These calculated values have been blurred a little, so none is exact.

Here the pair binding energy for neutral defects (energy cost of separating the pair) for F on O's site next to interstitial F in alpha-quartz SiO2 (P3221) (remark: the host may rearrange around F_O(0); F_i can rearrange into a lower defect) is given by approximate HSE06 as about 6.7 eV.
In the case of Mg on Sc's site next to a vacancy of O in cubic Sc2O3 (Ia-3), the minimum energy found with respect to the nearest pair for charge +1 and defect–defect distance 4.8 Å from approximate r2SCAN is 0.44 eV.
Checked the approximate r2SCAN E(solute at interface) − E(solute in bulk Si0.75Ge0.25) for Sb substituting for Ge or Si at the Si0.75Ge0.25/Si(001) heterointerface (incorporated dose: 0.84x10^14 at/cm2) (remark: the alloy is an ordered stand-in) and got about -0.03 eV.
In the approximate HSE06 (VASP, unrelaxed) description of the phosphorus impurity occupying silicon site 4 in plane 5, surrounded by 4 Si, at an amorphous Ti0.50Si0.50 contact on silicon (sample 14), the change in n-type Schottky barrier height is about -0.80 eV.
The value we adopt for the approximate PBE0 pair binding energy for (F_{O}-H_{i})^-2 formed from F_{O}^-1 + H_{i}^-1 (energy cost of separating the pair) of the F_{O}–H_{i} pair in ordered Hf0.5Zr0.5O2 (Pc, alloy in an ordered configuration) is 0.8 eV.
[approximate r2SCAN+rVV10 with HSE06 band edges] The E_v(phosphorene) - E_v(Bi2Te2S) for Bi2Te2S/phosphorene bilayer (remark: this method failed a lab check: barrier for holes) is about -0.11 eV.
Question: For the Mg_{Ga}–v_{Ga} pair in wurtzite gallium(III) nitride (remark: the host may rearrange around Mg_Ga–v_Ga(0); Mg_Ga–v_Ga can rearrange into a lower defect), what is the pair binding energy for neutral defects (energy cost of separating the pair) in approximate HSE06? Answer: 1.2 eV.
Within the approximate HSE06 approximation, the metastable (+5/+4) thermodynamic transition level above the valence band edge for the F_{O}–N_{O} pair in ordered Hf0.5Zr0.5O2 (Pc, alloy in an ordered configuration) takes the value 0.67 eV.
